ML-r2SCAN meta-GGA gives a HfOs contact to AlGaAs2(001) an interface energy of 1.08 J m⁻².

ML-r2SCAN meta-GGA gives a VRh3 contact to AlSb(110) an interface energy of -0.03 J m⁻².

ML-r2SCAN meta-GGA gives a Fe5Si3 contact to Si(111), with segregated P an interface energy of 1.19 J m⁻².

ML-r2SCAN meta-GGA gives a MoN contact to Si(110), with segregated Y an interface energy of -3.14 J m⁻².

ML-r2SCAN meta-GGA gives ScNi on AlGaAs2(001) an interface energy of -0.39 J m⁻².

ML-r2SCAN meta-GGA predicts that Ni4B3 on AlN(0001) has an interface energy of 2.20 J m⁻².

ML-r2SCAN meta-GGA predicts that a PtSn contact to ZnO(000-1) has an interface energy of 1.33 J m⁻².

ML-r2SCAN meta-GGA predicts that Ru2B3 on Si(110) has an interface energy of 0.81 J m⁻².

ML-r2SCAN meta-GGA predicts that a V3Pt contact to β-Ga2O3(001) has an interface energy of 0.44 J m⁻².

ML-r2SCAN meta-GGA gives Sr on H-terminated diamond(001) an interface energy of 0.46 J m⁻².

ML-r2SCAN meta-GGA predicts that an YRh2 contact to Si(111), with segregated Se has an interface energy of -0.86 J m⁻².

ML-r2SCAN meta-GGA predicts that Ca5Si3 on AlGaN2(10-10) has an interface energy of 0.73 J m⁻².

ML-r2SCAN meta-GGA predicts that HfRu on InAs(110) has an interface energy of 0.84 J m⁻².

ML-r2SCAN meta-GGA gives a Ru2Si contact to InGaAs2(001) an interface energy of 1.12 J m⁻².

ML-r2SCAN meta-GGA gives a Ta2AlC contact to GaN(000-1) an interface energy of -0.97 J m⁻².

ML-r2SCAN meta-GGA gives a LaGa2 contact to InGaAs2(001) an interface energy of -0.08 J m⁻².

ML-r2SCAN meta-GGA gives a PtGe contact to GaN(000-1) an interface energy of 1.38 J m⁻².

ML-r2SCAN meta-GGA predicts that a NiGe contact to 4H-SiC(000-1) has an interface energy of 1.71 J m⁻².

ML-r2SCAN meta-GGA gives Sc2Sb on Si(111), with segregated Ca an interface energy of 0.04 J m⁻².

ML-r2SCAN meta-GGA gives BaGe6 on Si(110), with segregated Ge an interface energy of 0.38 J m⁻².

ML-r2SCAN meta-GGA predicts that a HfN contact to InAlP2(110) has an interface energy of 1.26 J m⁻².

ML-r2SCAN meta-GGA predicts that a Zr6FeAl2 contact to β-Ga2O3(-201) has an interface energy of -3.97 J m⁻².

ML-r2SCAN meta-GGA predicts that a PtBi2 contact to InAlAs2(001) has an interface energy of 0.79 J m⁻².

ML-r2SCAN meta-GGA predicts that NbB on 3C-SiC(001) has an interface energy of 2.50 J m⁻².